Estimates for ideal, clean interfaces

At the ML-estimated r²SCAN+rVV10 level, I4/mmm WSi2(110) on P63/mmc Tm(0001) shows a work of separation of 3.75 J/m². At the ML-estimated r²SCAN+rVV10 level, Pm-3m TiRe(100) on Fd-3m Fe3O4(100) shows a work of separation of 4.55 J/m². At the ML-estimated r²SCAN+rVV10 level, Fm-3m TiC(100) on I4/mmm In(110) shows a work of separation of 1.23 J/m². According to ML-estimated r²SCAN+rVV10, P-62m Pd2Si(11-21) on P42/mnm MoO2(100) has a work of separation of 1.45 J/m². At the ML-estimated r²SCAN+rVV10 level, Sr4P2O(001) [I4/mmm]/NaH(100) [Fm-3m] shows a work of separation of 0.38 J/m². According to ML-estimated r²SCAN+rVV10, Ta2O5(110) (B-type pentoxide structure) covered by V(110) (remark: this method failed a lab check: a work of adhesion's change between two substrates) has a work of separation of 2.49 J/m². At the ML-estimated r²SCAN+rVV10 level, TaAs(001) [I4_1md]/Cu2ZnSnS4(001) [I-4] (remark: this method failed a lab check: work of separation) shows a work of separation of 3.25 J/m². At the ML-estimated r²SCAN+rVV10 level, CuAl(11-2) [C2/m]/B6As(10-11) [R-3m] (remark: this method failed a lab check: work of separation) shows a work of separation of 2.25 J/m². According to ML-estimated r²SCAN+rVV10, Au(100) [Fm-3m]/Na2PtO2(010) [Immm] (remark: this method failed a lab check: work of separation) has a work of separation of 1.3 J/m². At the ML-estimated r²SCAN+rVV10 level, P-31c Ti3O(0001) on Pm-3m LuMg(111) shows a work of separation of 3.23 J/m². At the ML-estimated r²SCAN+rVV10 level, Nb5Ge3(110) [I4/mcm]/ScB12(110) [Fm-3m] shows a work of separation of 4.71 J/m². At the ML-estimated r²SCAN+rVV10 level, NiS(11-20) [R3m]/PbTiO3(100) [P4mm] (remark: this method failed a lab check: work of separation) shows a work of separation of 0.61 J/m². According to ML-estimated r²SCAN+rVV10, RuAl(100) [Pm-3m]/LaRu2(100) [Fd-3m] has a work of separation of 4.92 J/m². According to ML-estimated r²SCAN+rVV10, Hf2Si(001) [I4/mcm]/CrB(010) [Cmcm] has a work of separation of 5.85 J/m². At the ML-estimated r²SCAN+rVV10 level, CuAu(001) [P4/mmm]/KTaO3(100) [Pm-3m] (remark: this method failed a lab check: work of separation) shows a work of separation of 0.5 J/m². At the ML-estimated r²SCAN+rVV10 level, Pnma CoB(001) on R-3c Ga2O3(10-11) (remark: this method failed a lab check: work of separation) shows a work of separation of 2.24 J/m².